compound	functional	remark	per-atom formation energy [eV/atom]
amorphous Ge53Te18Se29	ML-r2SCAN+rVV10	a learned potential made the glass	-0.02
amorphous boron zirconium oxynitride (B0.84Zr0.16O1.13N0.3)	ML-r2SCAN+rVV10	a learned potential made the glass	-2.32
amorphous Sn53Te47	ML-r2SCAN+rVV10	a learned potential made the glass	-0.06
amorphous Hf56Si44 oxynitride with 37% N	ML-r2SCAN+rVV10	a learned potential made the glass	-2.60
a-Y0.65N0.35 (density 2.551 g/cm³)	ML-r2SCAN+rVV10	a learned potential made the glass	-1.06
a-Se0.55Sb0.28Sn0.11In0.06	ML-r2SCAN+rVV10	a learned potential made the glass	-0.25
a-Zr0.5Al0.29Si0.11Te0.1O1.86	ML-r2SCAN+rVV10	a learned potential made the glass	-3.19
a-Si0.63Ge0.28P0.09O2.04	ML-r2SCAN+rVV10	a learned potential made the glass	-2.55
amorphous Si62C27H11 at 2.512 g/cm³	ML-r2SCAN+rVV10	a learned potential made the glass	0.19
amorphous Hf44Bi29Sb27 oxide	ML-r2SCAN+rVV10	a learned potential made the glass	-2.48
a-W0.61Ti0.17N0.11Ta0.11	ML-r²SCAN	a learned potential made the glass	0.06
a-In0.7Hf0.1Al0.1Si0.1O1.6	ML-r2SCAN+rVV10	a learned potential made the glass	-2.27
a-C0.5Mo0.24Si0.22P0.04	ML-r²SCAN	a learned potential made the glass	0.30
amorphous Hf48Al42Zr10 oxide	ML-r2SCAN+rVV10	a learned potential made the glass	-3.53
a-Zr0.78Zn0.18Ti0.04Ox	ML-r2SCAN+rVV10	a learned potential made the glass	-3.39
amorphous Al54Nb26La12Bi8 oxide	ML-r2SCAN+rVV10	a learned potential made the glass	-3.06
amorphous silicon aluminum oxynitride (Si0.58Al0.42O1.28N0.34)	ML-r2SCAN+rVV10	a learned potential made the glass	-2.59
amorphous P12Hf5Te83	ML-r2SCAN+rVV10	a learned potential made the glass	0.07
a-Al0.38Si0.34Hf0.18Mg0.1O1.71	ML-r2SCAN+rVV10	a learned potential made the glass	-3.20
amorphous La68Nb23Hf9 oxide	ML-r2SCAN+rVV10	a learned potential made the glass	-3.57
Zr0.66B0.21Si0.13 amorphous alloy	ML-r²SCAN	a learned potential made the glass	-0.35
Fe0.62B0.21Ni0.17 amorphous alloy	ML-r²SCAN	a learned potential made the glass	0.01
Fe0.74B0.22C0.04 amorphous alloy	ML-r²SCAN	a learned potential made the glass	0.05
a-Hf0.81La0.1Si0.09Ox	ML-r2SCAN+rVV10	a learned potential made the glass	-3.68